ML-r²SCAN+rVV10 gives Cs9Rb6Sb5Te20 (space group P21) a conduction-band effective mass of 1.0 m_e.

ML-r²SCAN+rVV10 gives ordered Na1.5K0.5PuSe3 (space group C2/m) a conduction-band effective mass of 13 m_e.

ML-r2SCAN meta-GGA predicts that NbBiO4 (space group Cm) has a conduction-band effective mass of 1.1 m_e.

ML-r²SCAN+rVV10 predicts that PtSiS3 (space group C2/m) has a conduction-band effective mass of 0.5 m_e.